ML estimates for possibly hypothetical materials (not calculations):

ML-DFT-r2SCAN run on IrZn₂LiO₆ [No. 14] finished: distance to the next conduction band of its spin = 0.0 eV